| crystal | symmetry | functional | remark | estimated Eg [eV] |
|---|---|---|---|---|
| NiCaNd3AlO8 | Amm2, orthorhombic | ML-HSE06 | 4f levels left out | 3.46 |
| Rh2SiSe5 | Pbam, orthorhombic | ML-DD-RSH-CAM with spin-orbit coupling | - | 0.94 |
| KNi3F6 | P21/c | ML-HSE06 | - | 4.05 |
| BaSr9TaMn3N11 | P21/c, monoclinic | ML-DD-r2SCANH with spin-orbit coupling | - | 1.07 |